Machine-learning estimates, not calculations

crystal, functional, remark, work of separation per unit area [J/m2]
orthorhombic molybdenum diphosphide (010) on top of ε-GaSe(0001), ML-r²SCAN+rVV10, this method failed a lab check: work of separation, 0.3
orthorhombic LaRh(010) on top of defect chalcopyrite zinc indium selenide (001), ML-r²SCAN+rVV10, this method failed a lab check: work of separation, 1.9
Fm-3m Co(100) on P6/mmm YSi2(10-10), ML-r²SCAN+rVV10, -, 3.8
orthorhombic platinum digermanide (110) on top of hexagonal Zr5Al3C(0001), ML-r²SCAN+rVV10, -, 3.3
cubic ScPt(110) on top of rhombohedral nickel(II) sulfide (11-20), ML-r²SCAN+rVV10, -, 2.2
CsCl-type LiTl(110) on top of tetragonal tungsten disilicide (001), ML-r²SCAN+rVV10, -, 1.8
cubic LaPt2(100) on top of orthorhombic copper antimony disulfide (001), ML-r²SCAN+rVV10, this method failed a lab check: work of separation, 2.3
cubic Sc4C3(100) on top of B1 sodium iodide (100), ML-r²SCAN+rVV10, -, 0.6